1. Al0.875Ga0.125Sb/In0.6875Ga0.3125As0.1875Sb0.8125 on InP(001): ML-HSE06 + spin-orbit coupling (remark: this method failed a lab check) band offset VBM(first layer) − VBM(second layer) -0.44 eV
2. Ga0.625Al0.375Sb/GaSb heterojunction grown on GaAs0.625Sb0.375(001): ML-HSE06 + spin-orbit coupling (remark: this method failed a lab check) band offset VBM(first layer) − VBM(second layer) -0.16 eV
3. Ga0.6875In0.3125Sb/CdSe0.625S0.375 heterojunction grown on In0.1875Al0.8125Sb(001): ML-HSE06 + spin-orbit coupling (remark: this method failed a lab check) band offset VBM(first layer) − VBM(second layer) 1.43 eV
4. In0.25Ga0.75As0.6875Sb0.3125/Al0.25Ga0.75As0.0625Sb0.9375 heterojunction grown on InP(001): ML-HSE06 + spin-orbit coupling (remark: this method failed a lab check) band offset VBM(first layer) − VBM(second layer) -0.37 eV